These calculated values have been blurred a little, so none is exact

approximate r2SCAN predicts that interstitial Cl (Cl(i)) diffusion in LiTaO3 (R3c, no. 161) (rhombohedral, singly positive) has a three-dimensional migration energy of 1.17 eV.

approximate r2SCAN gives interstitial O (O(i)) diffusion in CaF2 (Fm-3m, no. 225) (fluorite-type, doubly negative) (remark: In r2SCAN a form with the displaced host atom further from the guest, or the host further rearranged, lies up to 0.1 eV below the lowest compact form) a three-dimensional migration energy of 1.49 eV.

approximate HSE06 predicts that N migration by the vacancy mechanism in BeO (P63mc) (wurtzite, on O's site, paired with a vacancy of O, charge +1) has an energy barrier for migration within the (0 0 1) plane of 2.64 eV.

approximate r2SCAN gives interstitial Na (Na(i)) diffusion in ZnO (singly positive) an energy barrier for migration within the (0 0 1) plane of 0.44 eV.

approximate r2SCAN predicts that interstitial Cl (Cl(i)) diffusion in GeO2 (P42/mnm, no. 136) (rutile, singly positive) has a migration barrier E_m in the [0 0 1] direction of 0.93 eV.

approximate HSE06 predicts that Hf-vacancy-assisted migration of Hf-site In in HfO2 (P21/c, no. 14) (monoclinic, net charge -5) (remark: The guest and the vacancy have formal charges of one sign, so they may repel, and be kept together only by the definition) has a migration barrier E_m in the [0 0 1] direction of 2.57 eV.

approximate r2SCAN gives interstitial Zn (Zn(i)) diffusion in YF3 (Pnma, no. 62) (orthorhombic, net charge 0) a migration barrier E_m in the [0 1 0] direction of 0.71 eV.

approximate r2SCAN predicts that W migration by the interstitial mechanism in ZrSiO4 (I41/amd) (zircon-type, charge +2, unpaired electrons: 2) (remark: If the spin changes on the way, to 0 unpaired electrons, the barrier in r2SCAN could be as low as 0.99 eV; If the spin changes on the way, to 0 unpaired electrons, the barrier in HSE06 could be as low as 1.05 eV) has a migration barrier E_m in the [0 0 1] direction of 1 eV.

approximate HSE06 predicts that interstitial Co (Co(i)) diffusion in TiO2 (P42/mnm, no. 136) (rutile, triply positive) (remark: 1 of the search's elastic bands or relaxations gave no result, which could hide a lower path; The test that the top is a first-order saddle didn't settle; At the highest saddle the closed shell isn't the lowest electronic state; If the spin changes on the way, to 2 unpaired electrons, the barrier in r2SCAN could be as low as 1.09 eV; If the spin changes on the way, to 2 unpaired electrons, the barrier in HSE06 could be as low as 0.88 eV; If the spin changes on the way, to 4 unpaired electrons, the barrier in r2SCAN in the smaller cell could be as low as 1.37 eV) has a migration barrier E_m in the [0 0 1] direction of 2.13 eV.

approximate r2SCAN predicts that interstitial vanadium diffusion in GaSb (doubly positive, unpaired electrons: 3) has a three-dimensional migration energy of 1.1 eV.

approximate HSE06 predicts that Cr migration by the interstitial mechanism in GaP (F-43m) (zinc-blende, charge +1, unpaired electrons: 5) has a three-dimensional migration energy of 0.94 eV.